Estimates, from a fitted model

Worth remembering: B1 F6 Li3 has an ML-estimated refractive index of 1.3.
Just to confirm, the room-temperature ML-estimated refraction index of LaO$_{0.4}$F$_{0.6}$BiS$_{2}$ is 3.43.
entry: K$_{0.89}$Na$_{0.11}$AlSiO$_{4}$ | ML-estimated refractive index | 1.5